ML estimates for materials that may not exist:

| Compound | Symmetry | System | Method | Ionization potential [eV] |
|---|---|---|---|---|
| Tl2MgSiTe4 | I-42m | (101) surface, from the bulk band edges | ML-hybrid DFT (HSE06) | 4.77 |
| Y2Zn2Se5 | Pmn21 | (121) face, from the bulk band edges | ML-hybrid DFT (HSE06) | 5.96 |